Estimates for ideal, clean interfaces

P4/mmm PdHg(111)/P6/mmm ThIr5(10-10)
functional: surrogate r2SCAN+rVV10
work of separation: 3 J/m²